Surrogate-model predictions

polar orthorhombic HfO2, Al on Hf's site next to Li on Hf's site; ML-estimated HSE06 (remark: shallow levels aren't counted); ε(0/-1) above the valence band maximum 1.28 eV